Learned estimates of DFT results

Q: What does ML-HSE06 hybrid DFT give for orthorhombic Sr$_2$LaYI$_2$O$_4$(101) surface (space group No. 63) (from the bulk band edges)?
A: The ionisation energy is 5.45 eV.

Task: estimate the ML-r2SCAN meta-GGA result for orthorhombic Pr$_3$GaO$_6$(010) surface (space group No. 36) (from the bulk band edges) (remark: 4f levels left out).
Answer: ionisation energy 6.34 eV

Task: estimate the ML-r2SCAN+rVV10 result for rhombohedral Sc$_2$Ge$_2$Te$_5$(10$\bar{1}$4) surface (space group No. 166) (from the bulk band edges).
Answer: ionisation energy 4.80 eV

Q: What does ML-HSE06 hybrid DFT give for cubic Mg$_2$Ge$_3$O$_8$(100) surface (space group No. 212) (from the bulk band edges)?
A: The ionisation energy is 8.38 eV.